Estimates from a network trained on simulations for real and hypothetical materials (not calculations).

## HfTi2GeO8 (C2), (310) surface plane, from the bulk band edges
ML-r²SCAN results
IP: 7.88 eV

## Ir (Fm-3m), isolated Sc impurity
ML-r²SCAN results
E_sol relative to the pure solute element: -2.41 eV

## BaCa2Sn3O9 (C2), neutral oxygen vacancy (VO), O-rich
ML-r²SCAN results
defect formation enthalpy ΔHf: 4.33 eV

## Mo3Fe3C (Fddd), (010) surface plane
an ML model of the study of adsorption in HSE06+D4 (starting from r²SCAN's structures) results
E_ads(N) from HSE06+D4: -1.98 eV

## amorphous Ta53Al36La8Sb3 oxide
an ML model of a learned potential results
ρ: 5.88 g/cm³

## P4/nmm LiOH(001) on Fd-3m MgSc2S4(100)
ML-r²SCAN+rVV10 with HSE06 band edges results
ΔEv (LiOH relative to MgSc2S4): 0.12 eV

## P63/mmc AgCoO2(0001) on F-43m InAs(111)A
ML-r²SCAN+rVV10 results
remark: this method failed a lab check
work of separation per unit area: 1.92 J m-2

## 2L-Cu3Se2O6I2
ML-r²SCAN+rVV10 results
remark: this method failed a lab check
separation energy per unit area: 0.258 J m-2